Formula & Method & Remark & Result \\
\hline
amorphous Co63Al17Nb20 & ML-DFT-r2SCAN & a learned potential made the glass; the modulus is about 15% above a fully relaxed glass's & Young's modulus 155 GPa \\
interface between Zn(0001) and BaSO$_{4}$(001) & ML-r2SCAN+rVV10 with HSE06 band edges & - & electron barrier 3.96 eV \\